Machine-learned estimates follow: all values approximate what the named method would give, and none is a calculation or measurement. Some random noise has been added.

The film-substrate work of separation (including relaxation, with the impurity remaining on the surface where it is more stable) that ML-r2SCAN assigns to an interface holding 9.5 atoms of O per square nanometre between Tl(0001) and anti-rutile-type Ti2N(110) (remark: not checked against measurements) is 0.2 J/m2.
Checked the ML-HSE06 interstitial trapping energy (energy before capture minus energy after, neutral charge states throughout) for germanium containing a single Cr interstitial attached to a single Bi4V defect and got 0.9 eV.
We report the ML-HSE06 neutral-state binding energy for the Se_O substitutional defect and Cd substituting for Hf side by side in polar orthorhombic HfO2 as 1.59 eV.
The bulk-to-interface segregation energy for a substitutional In atom at an interface site in the Ni2B/Ge(111) stack (remark: an idealized interface), according to ML-r2SCAN, is -0.6 eV.
What does ML-r2SCAN give for the interfacial work of separation (both surfaces relaxed, impurity retained by the one that binds it more strongly) of the interface between W(110) and matlockite-type LaOBr(001) containing 0.92 ML of Si (remark: not checked against measurements)? 0.00 J/m2.
Entry for the interface between W(110) and IrO2(100) (rutile structure) containing 7.1e14 atoms/cm² of Cr (remark: not checked against measurements): ML-r2SCAN interfacial work of separation = 3.4 J/m².
Result for the Zr_i defect paired with one Cl atom in place of a host Ge atom at nearest-neighbour distance in Ge, ML-HSE06 level, binding energy (cost of moving the two defects far apart, all species neutral): about 2.4 eV.
The entry for a pair of adjacent defects in polar orthorhombic HfO2 comprising a single In atom replacing Hf and an extra Co atom between lattice sites records the ML-HSE06 complex binding energy (sum of the two neutral formation energies minus that of the neutral pair) as 5.4 eV.
In the case of the Ga_Si substitutional defect at the interface that Si(111) forms with TiNi2Ga (remark: an idealized interface), the interfacial segregation energy (energy at the preferred interface site, taking the semiconductor interior as zero) from ML-r2SCAN is -0.83 eV.
We consider one Li atom in an interstitial position bound to the vacancy-centred SeV cluster in Ge (Fd-3m), for which the ML-HSE06 trap binding energy (last interstitial only, all species neutral, positive if trapped) is about 2.1 eV.
The predicted relaxed separation energy per unit area for the interface between Ir(111) and Al-ended Ti3AlC2(0001) (312 MAX structure) containing 7.0 Zr atoms per square nanometre (remark: this method has passed no lab check, and failed one on pairs that react), using ML-r2SCAN+rVV10, is about 2.8 J/m2.
The ML-r2SCAN number for the work of separation of Ag(111) on Ti-ended Mn5Si3-type Ti5Si3(10-11) with N at a coverage of 1 ML trapped beneath the film (remark: not checked against measurements) is 0.2 J/m2.
